Predictions of a model fitted to DFT.

AlAs0.1875P0.8125/In0.1875Al0.8125As on GaAs(001); ML-HSE06+SOC (remark: this method failed a lab check); conduction band lineup (In₀.₁₈₇₅Al₀.₈₁₂₅As measured from AlAs₀.₁₈₇₅P₀.₈₁₂₅) 0.43 eV
MnFeCo₃Ga (space group #156), (112̄0) slab; ML-r²SCAN; surface energy γ 2.34 J/m2
amorphous Hf0.8Mg0.2O1.1N0.47 on 4H-SiC; ML-r2SCAN with hybrid band edges (remark: a learned potential made the glass; this method failed a lab check); CBO (barrier for electrons) 0.22 eV
CaMgNbN₃ (space group #2); ML-r²SCAN; electron effective mass m* 0.89 mₑ
Nb₃Sb₂S₅ (space group #217); ML-r²SCAN; isotropic average of the lattice thermal conductivity tensor at 300 K without isotopic disorder (phonon Boltzmann equation, r2SCAN meta-GGA) 11.7 W/m·K
Ag (space group Fm-3m), dilute Zr solute; ML-r²SCAN; solution energy relative to the elemental solute 0.39 eV
P₂O₅ (space group #19), interstitial Li atom (Liᵢ); ML-HSE (remark: further charges may be stable); (0/+1) donor level above the valence band 5.88 eV
SrZn₇Se₈ (space group #216); ML-r²SCAN; orientation-averaged linear expansion coefficient α(300 K) 8.2 ppm/°C
Rb₂LiSbS₄ (space group #12); ML-r2SCAN+rVV10; electron effective mass m* 1.01 mₑ
InSe (0001) (P6₃/mmc)/orthorhombic Zn₂PN₃ (100) junction; ML-r2SCAN+rVV10 with HSE06 band edges; valence band lineup (InSe measured from Zn₂PN₃) -0.04 eV
GaAs₀.₈₇₅P₀.₁₂₅/In₀.₃₇₅Al₀.₆₂₅As₀.₃₇₅P₀.₆₂₅ heterojunction, strained to Ge (110); ML-HSE06+SOC (remark: this method failed a lab check); valence band lineup (GaAs₀.₈₇₅P₀.₁₂₅ measured from In₀.₃₇₅Al₀.₆₂₅As₀.₃₇₅P₀.₆₂₅) 0.51 eV
a-Si₃₀.₅Al₂B₁.₄O₆₆.₁; ML-r2SCAN+rVV10 (remark: a learned potential made the glass); Young modulus 67 GPa
Ce (space group #194), dilute P dopant; ML-r²SCAN; solution energy relative to the elemental solute -2.17 eV
C₁₇H₉F₂NO₃Pb (space group #2); ML-r2SCAN+rVV10; hole effective mass mp* 7.7 mₑ
Nb₅Al₁₃ (space group #65), (191) slab; ML-r²SCAN; work function φ 4.34 eV
ReMg₂Ta (space group #136); ML-r2SCAN+rVV10; predicted energy gap 0.00 eV
trigonal SiO₂ (101̄0)/cubic La₂Zr₂O₇ (110) junction; ML-r2SCAN+rVV10 with HSE06 band edges; valence band lineup (SiO₂ measured from La₂Zr₂O₇) -1.47 eV
AlAs₀.₆₂₅Sb₀.₃₇₅/In₀.₇₅Al₀.₂₅As heterojunction, strained to InP (001); ML-HSE06+SOC (remark: this method failed a lab check); valence band lineup (AlAs₀.₆₂₅Sb₀.₃₇₅ measured from In₀.₇₅Al₀.₂₅As) 0.00 eV
ordered In$_{0.25}$Ga$_{0.75}$As (space group P$\bar{4}$3m, cubic), Sm incorporated on the In sublattice, in the growth that favours it most; ML-r2SCAN+rVV10 with HSE06 band edges (remark: further charges may be stable); formation energy (EF = Eg/2) 2.48 eV
amorphous SiO₂–HfO₂ dielectric stack whose cerium oxide interlayer contains 3.6×10¹⁴ cations per square centimetre; ML-r²SCAN (remark: a learned potential made the glass; this method failed a lab check; the HfO2 is largely crystalline); threshold voltage shift -0.486 V
Cr₄MnZn₃ (space group #229), (111) slab; ML-r²SCAN; surface energy γ 1.91 J/m2
ordered SrSi₀.₂₅Sn₀.₇₅Ni (space group #129); ML-r²SCAN; plasma energy 3.10 eV
Ca₃GaAs₃ (space group #62), vacant Ga site (Va_Ga); ML-HSE (remark: further charges may be stable); (-1/0) acceptor level above the valence band 0.16 eV
orthorhombic Sb₂Se₃ (100)/cubic ZnGa₂O₄ (111) junction; ML-r2SCAN+rVV10 with HSE06 band edges; valence band lineup (Sb₂Se₃ measured from ZnGa₂O₄) 1.45 eV